Estimates, from a fitted model

Columns: ML-estimated total thermal conductivity [W m⁻¹ K⁻¹]; ML-estimated enthalpy of formation [eV atom⁻¹]
CeCs4F7: 0.78 -3.40
Ca3.44Y0.56Bi3: 1.04 -0.99
Ca1.008Mg0.984Fe0.0045Er0.0005Mn0.003C2O6: 5.7 -2.39
LiO8P3: 2.77 -2.44
Cd4GdO10P3: 1.58 -2.26
GeScTe3: 1.54 -0.75
CoSnV: 11.2 -0.21
K4SnCl6: 0.69 -1.90
Eu3Ge2O7: 3.20 -2.78
Bi4S3Pt3: 4.07 -0.38
GdRbTe2: 1.38 -1.59
Ho2O7Zr2: 1.92 -3.84
HO8Sc5: 5.7 -3.61
Sc0.7Tm0.3BO3 (R-3c): 8.6 -3.37
Cr2.7Ti0.3B4: 20.3 -0.49
MgSi0.92Ge0.08N2Yb0.02O0.03 (Pna21): 16.1 -1.37